Estimates, from a fitted model

Columns: ML-estimated band-gap energy [electron volts]; ML-estimated linear thermal expansion coefficient [×10⁻⁶ K⁻¹]
AlSBr<sub>7</sub> | 2.57 32.0
Ce<sub>0.98</sub>Nd<sub>0.02</sub>O<sub>2</sub> | 3.23 11.5
P<sub>2</sub>Pt<sub>3</sub>S<sub>8</sub> | 2.09 15.3
Sn1.01In0.01Ga0.01Te0.7O0.3 | 0.51 16.9
YRhS<sub>3</sub> | 1.08 10.4
Ga<sub>0.2</sub>In<sub>0.8</sub>P | 1.62 5.3
RbGeAuO<sub>3</sub> | 2.89 22.5
Ga6.85Al0.15InP8 | 2.24 5.2
Cd<sub>3</sub>SbH<sub>12</sub>N<sub>3</sub>Cl<sub>14</sub> | 4.07 28.2
Ba<sub>2</sub>CaCu<sub>1.8</sub>Ag<sub>0.2</sub>HgO<sub>6</sub> | 1.37 13.3
CuI<sub>2.97</sub>O<sub>0.03</sub>Tl<sub>2</sub> | 2.36 26.7
Al<sub>3</sub>AsSe<sub>3</sub> | 2.59 8.7
Li<sub>0.1</sub>Zn<sub>0.46</sub>Ge<sub>1.54</sub>Ga<sub>0.9</sub>N<sub>3</sub> | 3.14 4.7
Gd(GaTe<sub>2</sub>)<sub>3</sub> | 0.79 13.3
GaP<sub>0.86</sub>Sb<sub>0.14</sub> | 1.85 5.2
Ga<sub>0.5</sub>B<sub>1.5</sub>O<sub>3</sub> (R-3c) | 6.42 8.1
HoCr<sub>0.22</sub>Fe<sub>0.78</sub>O<sub>3</sub> | 1.97 9.0
V<sub>0.25</sub>Ca<sub>0.75</sub>As | 0.73 15.5
Y2CoNdO6 | 2.19 10.1
LiIn<sub>0.99</sub>Ga<sub>0.01</sub>S<sub>2</sub> | 3.52 9.4
TiSn<sub>2</sub>Se<sub>6</sub> | 0.53 14.4
ZrCo<sub>0.323</sub>Br<sub>2.907</sub> | 1.04 23.2
NaInS<sub>1.03</sub>Se<sub>0.97</sub> | 2.63 18.4
YSe<sub>0.3</sub>Te<sub>0.7</sub>BO<sub>2</sub> | 2.64 10.1